Estimates from a network trained on simulations for materials that may not exist.

monoclinic Cd$_2$Sn$_2$AsP$_3$ (space group C2, no. 5) was studied in ML-r2SCAN+rVV10, where its elastic constant C$_{66}$ equals 38.1 GPa.